Estimates, from a fitted model

ML-estimated elastic constant C11 [GPa]:
Rh0.6804Ag0.3996Sb is 175
cerium dodecaboride is 474
Zr3TiS8 is 128
S1.88Se0.12 is 15.6
F₂ is 6.3
ErNiAs is 203
Ti3Co is 179
Nb₀.₈₂Mo₀.₁₈ is 269
Mn3Al2(GeO4)3 is 286
Cr0.0943Fe0.8487O is 242
B0.75Al0.25As is 210
Ca3Nb10Co3B2 is 204
Ag₀.₉₈Cu₀.₀₂ is 126
Al₀.₇₉Pt₃.₂₁ is 329
SrMg₁₂ is 61
KTcClBr₄ is 20.2
Na₅Ga₂H₁₁ is 29.2
Cl₀.₀₆F₁.₉₄ is 8.0
Al₀.₈Co₆.₂₇Sb₀.₀₅W₀.₈₈ is 278
ZnIn₂ is 72
LiClO3 is 52
CaICl is 41.3
Al₄InAs₅ is 113
LiBrO₃ is 67
Ta₄Ti₃O₁₆ is 277
vanadium sesquisulfide (#206) is 127
Zn₀.₇₄Co₀.₁₈Mg₀.₀₈Al₁.₉₄Ga₀.₀₆O₄ (#227) is 293
Ti0.12Pd0.88 is 246
B₂CCo₁.₈Ru₀.₂Tm is 329
Al2Ga5 is 97
Ti0.96Mo0.04 is 163
PtAsV is 222